Surrogate-model predictions

When P63/mcm Nb5N6(0001) on Pm-3m TiRu(111) is calculated with surrogate r²SCAN+rVV10, the separation work is 4.04 J m⁻².
When Zr2Ni(101) with a TaC(100) overlayer is calculated with surrogate r²SCAN+rVV10, the separation work is 3.28 J m⁻².
When LaN(100) with a HfN(100) overlayer is calculated with surrogate r²SCAN+rVV10 (remark: this method failed a lab check: work of separation), the separation work is 1.97 J m⁻².
When rhombohedral LaAlO3(11-20) with a PtSn2(110) overlayer is calculated with surrogate r²SCAN+rVV10 (remark: this method failed a lab check: work of separation), the separation work is 0.7 J m⁻².
When CrO2(100) with a Ti3InN(100) overlayer is calculated with surrogate r²SCAN+rVV10, the separation work is 4.13 J m⁻².
We ran surrogate r²SCAN+rVV10 on PbTe(110) with a ZnSnP2(110) overlayer and found that its separation work is 0.59 J m⁻².
When CaPtF6(01-12) with an Au(110) overlayer is calculated with surrogate r²SCAN+rVV10 (remark: this method failed a lab check: work of separation), the separation work is 0.61 J m⁻².
We ran surrogate r²SCAN+rVV10 on Pm-3m SrMg(100) on Fd-3m MgCu2(111) and found that its separation work is 2.39 J m⁻².
When Nb4AlC3(0001) with a PdAs2(111) overlayer is calculated with surrogate r²SCAN+rVV10, the separation work is 3.76 J m⁻².
When Pm-3m TmIn3(111) on Im-3m Ta(100) is calculated with surrogate r²SCAN+rVV10, the separation work is 2.84 J m⁻².
We ran surrogate r²SCAN+rVV10 on Pt3Sn(111) bonded to Mo2N(001) (anti-anatase type) (remark: this method has passed no lab check, and failed one on pairs that react) and found that its ideal work of separation (W_sep) is 3.18 J m⁻².
When cubic GeTe(111) with a CaAgAs(10-10) overlayer is calculated with surrogate r²SCAN+rVV10, the separation work is 1.24 J m⁻².
When I4/mmm Ba4Sb2O(001) on R-3c Al2O3(11-23) is calculated with surrogate r²SCAN+rVV10, the separation work is 1.55 J m⁻².
We ran surrogate r²SCAN+rVV10 on LaZn(110) with a Nb3S4(10-10) overlayer and found that its separation work is 1.86 J m⁻².
We ran surrogate r²SCAN+rVV10 on NbP(101) with a WP2(021) overlayer and found that its separation work is 2.33 J m⁻².
When Pb3O4(100) with a SrY2O4(001) overlayer is calculated with surrogate r²SCAN+rVV10, the separation work is 1.67 J m⁻².
We ran surrogate r²SCAN+rVV10 on hexagonal NbN(10-11) with a ZrTe3(10-1) overlayer and found that its separation work is 2.41 J m⁻².
When Pnma IrSi(011) on P63/mmc Mg(0001) is calculated with surrogate r²SCAN+rVV10, the separation work is 2.39 J m⁻².
When Sr2PdO3(001) with a Ba2NF(0001) overlayer is calculated with surrogate r²SCAN+rVV10, the separation work is 0.63 J m⁻².
When CuAlTe2(110) with a WSe2(0001) overlayer is calculated with surrogate r²SCAN+rVV10, the separation work is 0.22 J m⁻².
We ran surrogate r²SCAN+rVV10 on Ni(110) with a NbGa3(101) overlayer and found that its separation work is 4.21 J m⁻².
We ran surrogate r²SCAN+rVV10 on SbI3(01-12) with a Ti5Si3(10-11) overlayer (remark: this method failed a lab check: work of separation) and found that its separation work is 2.38 J m⁻².
When P6/mmm TiB2(0001) on F-43m AlSb(100) is calculated with surrogate r²SCAN+rVV10 (remark: this method failed a lab check: work of separation), the separation work is 3.16 J m⁻².
When Rh(001) on Sr2TiO4(001) (K2NiF4 structure) is calculated with surrogate r²SCAN+rVV10 (remark: this method failed a lab check: a work of adhesion's change between two substrates), the ideal work of separation (W_sep) is 1.26 J m⁻².
When P4/mmm FeNi(101) on Pnma NiSi(011) is calculated with surrogate r²SCAN+rVV10, the separation work is 3.51 J m⁻².
We ran surrogate r²SCAN+rVV10 on PdS(001) with a TiAlN2(001) [rock salt (100)] overlayer (remark: this method failed a lab check: work of separation) and found that its separation work is 2.61 J m⁻².
When DyH2(111) with a Pd(100) overlayer is calculated with surrogate r²SCAN+rVV10, the separation work is 3.25 J m⁻².
When triclinic HfZrO4(110) [baddeleyite (110)] with a KBr(100) overlayer is calculated with surrogate r²SCAN+rVV10, the separation work is 0.58 J m⁻².
We ran surrogate r²SCAN+rVV10 on MoP(10-10) with a Cu15Si4(100) overlayer and found that its separation work is 2.39 J m⁻².
When RbCaF3(110) with an Ag2GeO3(011) overlayer is calculated with surrogate r²SCAN+rVV10, the separation work is 0.87 J m⁻².
When Ca2Ge(001) with a MgSiN2(010) overlayer is calculated with surrogate r²SCAN+rVV10, the separation work is 1.11 J m⁻².
When HoMg(100) with a Mo2C(010) overlayer is calculated with surrogate r²SCAN+rVV10, the separation work is 3.76 J m⁻².